Approximate values from a learned model for possibly hypothetical materials (not calculations)

1. a-SiO2/(P,Lu)Ox/a-HfO2 (P:Lu = 75:25 in the interlayer): ML-r2SCAN (remark: a learned potential made the glass; this method failed a lab check; the HfO2 is largely crystalline) gate threshold voltage shift -0.38 V
2. a-SiO2/(Gd,Sm)Ox/a-HfO2 (Gd:Sm = 50:50 in the interlayer): ML-r2SCAN (remark: a learned potential made the glass; this method failed a lab check; the HfO2 is largely crystalline) gate threshold voltage shift -0.48 V
3. SiO2/HfO2 (amorphous, dipole layer: Nb oxide, cation dose: 3.6×10¹⁴/cm²): ML-r2SCAN (remark: a learned potential made the glass; this method failed a lab check; the HfO2 is largely crystalline) gate threshold voltage shift -0.24 V
4. a-SiO2/(Tb,Gd)Ox/a-HfO2 (Tb:Gd = 75:25 in the interlayer): ML-r2SCAN (remark: a learned potential made the glass; this method failed a lab check; the HfO2 is largely crystalline) gate threshold voltage shift -0.42 V